{"formula": "amorphous As25Sb32Si12Te31", "xc": "ML-r2SCAN+D3", "remark": "a learned potential made the glass", "estimated band gap (tail states excluded) [eV]": 1.06}
{"formula": "amorphous Si0.64La0.2Al0.16O1.3N0.35", "xc": "ML-HSE06", "remark": "a learned potential made the glass", "estimated bandgap with tail states [eV]": 4.61}
{"formula": "amorphous Y2O3/La2O3-doped TeO2 (13.2 mol% Y2O3 and 1.7 mol% La2O3)", "xc": "ML-HSE06", "remark": "a learned potential made the glass", "estimated bandgap with tail states [eV]": 3.65}
{"formula": "amorphous Si76Sr24 oxynitride with 22% N", "xc": "ML-r²SCAN", "remark": "a learned potential made the glass", "estimated bandgap with tail states [eV]": 3.52}
{"formula": "amorphous Al17Sb7As5Te71", "xc": "ML-r2SCAN+D3", "remark": "a learned potential made the glass", "estimated band gap (tail states excluded) [eV]": 1.05}
{"formula": "amorphous Si53Se47", "xc": "ML-r2SCAN+D3", "remark": "a learned potential made the glass", "estimated band gap (tail states excluded) [eV]": 1.88}
{"formula": "amorphous Te46Ge31Ga14Se9", "xc": "ML-r2SCAN+D3", "remark": "a learned potential made the glass", "estimated band gap (tail states excluded) [eV]": 1.11}
{"formula": "amorphous As45Se42Si13", "xc": "ML-HSE06", "remark": "a learned potential made the glass", "estimated band gap (tail states excluded) [eV]": 2.20}
{"formula": "amorphous Te58Se33Ge9", "xc": "ML-HSE06", "remark": "a learned potential made the glass", "estimated band gap (tail states excluded) [eV]": 1.44}
{"formula": "amorphous Ge26Te4Se51S19", "xc": "ML-r2SCAN+D3", "remark": "a learned potential made the glass", "estimated band gap (tail states excluded) [eV]": 1.83}
{"formula": "amorphous Y0.71Si0.29O1.12N0.35", "xc": "ML-HSE06", "remark": "a learned potential made the glass", "estimated bandgap with tail states [eV]": 4.08}
{"formula": "amorphous Sb46Se34As12Te8", "xc": "ML-HSE06", "remark": "a learned potential made the glass", "estimated band gap (tail states excluded) [eV]": 1.43}
{"formula": "amorphous S69Se20Ge6Si5", "xc": "ML-HSE06", "remark": "a learned potential made the glass", "estimated band gap (tail states excluded) [eV]": 2.99}
{"formula": "amorphous S57Ge20Si12Te11", "xc": "ML-r2SCAN+D3", "remark": "a learned potential made the glass", "estimated band gap (tail states excluded) [eV]": 1.96}
{"formula": "amorphous SiO2-Al2O3-La2O3 (22 mol% Al2O3 and 3.8 mol% La2O3, balance SiO2)", "xc": "ML-r²SCAN", "remark": "a learned potential made the glass", "estimated bandgap with tail states [eV]": 4.35}
{"formula": "amorphous Se70Al30 oxynitride with 27% N", "xc": "ML-r²SCAN", "remark": "a learned potential made the glass", "estimated bandgap with tail states [eV]": 2.43}
{"formula": "amorphous Y2O3-Al2O3-Ta2O5-SiO2 (29.4 mol% Al2O3, 16.5 mol% SiO2 and 14.7 mol% Ta2O5, balance Y2O3)", "xc": "ML-HSE06", "remark": "a learned potential made the glass", "estimated bandgap with tail states [eV]": 5.22}
{"formula": "amorphous La36Si34Al16Ta14 oxide", "xc": "ML-HSE06", "remark": "a learned potential made the glass", "estimated bandgap with tail states [eV]": 5.49}
{"formula": "amorphous Si54La26Mg20 oxide", "xc": "ML-r²SCAN", "remark": "a learned potential made the glass", "estimated bandgap with tail states [eV]": 4.47}
{"formula": "amorphous Ti38La34Ga28 oxide", "xc": "ML-r²SCAN", "remark": "a learned potential made the glass", "estimated bandgap with tail states [eV]": 3.48}
{"formula": "amorphous Si51Al28Y21 oxide", "xc": "ML-r²SCAN", "remark": "a learned potential made the glass", "estimated bandgap with tail states [eV]": 4.63}
{"formula": "amorphous Si0.65Ta0.24Y0.11O1.91N0.1", "xc": "ML-r²SCAN", "remark": "a learned potential made the glass", "estimated bandgap with tail states [eV]": 3.50}
{"formula": "amorphous Se83Ga13Ge4", "xc": "ML-r2SCAN+D3", "remark": "a learned potential made the glass", "estimated band gap (tail states excluded) [eV]": 1.39}
{"formula": "amorphous SiO2-TiO2-Sc2O3 (29.7 mol% TiO2 and 2.6 mol% Sc2O3, balance SiO2)", "xc": "ML-HSE06", "remark": "a learned potential made the glass", "estimated bandgap with tail states [eV]": 4.72}